compound & space group & case & functional & ionization energy [eV] \\
\hline
SrSnO$_3$ & Pnma & (011) facet, from the bulk band edges & ML-r²SCAN & 5.59 \\
Co$_2$OS & I-42d & (101) facet, from the bulk band edges & ML-HSE06 & 6.29 \\